{"formula": "Cr2AlC (0001) [P6_3/mmc] on a CaHBr (001) [P4/nmm] substrate", "xc": "ML-r2SCAN+rVV10 with HSE06 band edges", "remark": "this method failed a lab check", "electron barrier [eV]": 1.1}